PdHf11O24 in Cmc21 was studied in ML-r2SCAN meta-GGA, where its electronic contribution to the dielectric constant equals 5.10.

CaGeTe2 in Pm was studied in ML-HSE06, on the structure from r²SCAN+rVV10, where its HSE06 electronic dielectric constant equals 12.1.

ordered Sr1.5Ca0.5YMoO6 in P-1 was studied in ML-r²SCAN+U and HSE06, where its electronic contribution to the dielectric constant equals 4.42.

Cs2Cd(N3)4 in C2/m was studied in ML-HSE06 hybrid DFT, where its electronic contribution to the dielectric constant equals 2.66.